Estimates from a network trained on simulations for real and hypothetical materials.

Task: estimate the ML-DFT (r2SCAN) result for GaAu2Cu5 in I4/mmm.
Answer: plasma frequency 7.6 eV

Q: What does ML-DFT (r2SCAN) give for Mg4Au2Sc3 in C2/m?
A: The plasma frequency is 3.4 eV.